PdAuGa2 (P4/mmm), (110) surface / ML-DFT-r2SCAN / work function: 4.60 eV
tetragonal Ta₂Nb₄Tl₃Mo₅N₇ (No. 123), (201) slab / ML-DFT-r2SCAN / work function: 3.93 eV